The following values are all machine-learning estimates of the named functional's results, rather than calculations or measurements. Some random noise has been added.

Within the ML-estimated HSE06 approximation, the binding energy (neutral pair relative to its separate neutral parts, positive if bound) for Co on the Zr sublattice with the As_O substitutional defect as its nearest neighbour in monoclinic ZrO2 takes the value about 2.78 eV.
[ML-estimated HSE06] The binding energy (energy released when two neutral defects form a neutral pair) for the Pt-on-Ga substitution directly beside the C interstitial in zinc-blende GaP is 1.49 eV.
ML-estimated HSE06 pair binding energy for the nearest-neighbour pair of substitutional Cl on the Te site and a single Bi atom replacing Te in zinc-blende ZnTe (remark: all defects neutral): about 1.56 eV.
Evaluating the binding energy (drop in energy from two distant neutral defects to one neutral pair) for the nearest-neighbour pair of a single F interstitial and an interstitial vanadium atom in rock-salt MgO with ML-estimated HSE06 gives 5.6 eV.
Note that the ML-estimated HSE06 binding energy (energy released when two neutral defects form a neutral pair) for the first-neighbour pair formed by a single Sc atom replacing Ga and one Ni atom in an interstitial position in zinc-blende GaP is 0.64 eV.
ML-estimated HSE06 predicts the complex binding energy (sum of the two neutral formation energies minus that of the neutral pair) for substitutional Ni on the In site directly beside one B atom in place of a host Ga atom in In0.5Ga0.5As, with In and Ga in alternate (001) planes (the real alloy is mostly random) to be 0.0 eV.
In the case of Ag occupying one Sr site and C occupying one O site side by side in tetragonal SrTiO3, the neutral-state binding energy from ML-estimated HSE06 is about 0.56 eV.
